rhombohedral Co2Mo2Os3Pd in R3m
functional: ML-r2SCAN
square root of the mean-square Fermi velocity: 3.20 ×10⁵ m/s

monoclinic Co3NiAlSi3 in P21
functional: ML-r2SCAN
square root of the mean-square Fermi velocity: 2.13 ×10⁵ m/s